{"formula": "triclinic SrCaNi(PO₄)₂", "sg": "P1̄", "xc": "ML-r²SCAN+U", "predicted VBM–CBM gap [eV]": 4.05}
{"formula": "cubic Ga₃ScN₄", "sg": "P4̄3m", "case": "neutral vacant Ga site, Ga-rich", "xc": "ML-r2SCAN meta-GGA", "energy of formation [eV]": 7.21}
{"formula": "body-centered tetragonal indium metal", "case": "Al in dilute solid solution", "xc": "ML-r2SCAN meta-GGA", "dissolution energy from the elemental solute [eV]": 0.55}
{"formula": "triclinic TiHf₃O₈", "sg": "P1", "xc": "ML-r²SCAN, quasi-harmonic to first order", "direction-averaged linear expansion coefficient αL(300 K) computed with the r2SCAN functional [×10⁻⁶ K⁻¹]": 7.4}
{"formula": "orthorhombic BaUCuSe₃", "sg": "Cmcm", "xc": "ML-r²SCAN+rVV10", "predicted VBM–CBM gap [eV]": 0.11}
{"formula": "orthorhombic Li₄CaMg₂H₁₀", "sg": "Cmce", "xc": "ML-HSE06 hybrid DFT", "ion-clamped dielectric constant": 3.59}
{"formula": "triclinic ZnIn₂TeO₃", "sg": "P1", "case": "vacant Te site, in the growth that favours it most", "xc": "ML-r²SCAN+rVV10 with HSE06 band edges", "remark": "further charges may be stable", "formation energy ΔEf with the Fermi level at the center of the bandgap [eV]": 0.76}
{"formula": "tetragonal SrW₂InGa", "sg": "I4mm", "xc": "ML-r2SCAN meta-GGA", "ħω_p [eV]": 3.38}
{"formula": "Zn₀.₇₅Cd₀.₂₅Se₀.₂₅Te₀.₇₅/Ga₀.₇₅Al₀.₂₅Sb interface, strained to GaSb (001)", "xc": "ML-HSE06+SOC", "remark": "this method failed a lab check", "conduction band discontinuity ΔEc (positive if higher in Al₀.₂₅Ga₀.₇₅Sb) [eV]": 0.07}
{"formula": "hexagonal LaPd₅Ga₇", "sg": "P6̄2m", "xc": "ML-r2SCAN meta-GGA", "bulk modulus K [GPa]": 122}
{"formula": "monoclinic Mg₅HgS₆", "sg": "C2/c", "case": "Y on the S site, in the growth that favours it most", "xc": "ML-r²SCAN with HSE06 band edges", "remark": "further charges may be stable", "formation energy ΔEf with the Fermi level at the center of the bandgap [eV]": 4.22}
{"formula": "hexagonal GaRhP", "sg": "P6̄2m", "case": "neutral vacant Ga site, Ga-rich", "xc": "ML-r2SCAN meta-GGA", "energy of formation [eV]": 0.57}
{"formula": "monoclinic Cu₃HgMnSbO₆(101)", "sg": "C2", "xc": "ML-r2SCAN meta-GGA", "ionization potential (IP) [eV]": 5.04}
{"formula": "trigonal Be₁₅Al₄O₂₁", "sg": "P31m", "xc": "ML-r2SCAN meta-GGA", "bulk modulus K [GPa]": 219}
{"formula": "C8H10Na2B2Zn", "sg": "C2/c", "case": "(10-1) surface, from the bulk band edges", "xc": "ML-r²SCAN+rVV10", "ionization potential (IP) [eV]": 5.00}
{"formula": "W (110)/ZrS₃ monolayer contact", "xc": "ML-r²SCAN+rVV10 with HSE06 band edges", "remark": "this method failed a lab check", "electron barrier height [eV]": -0.04}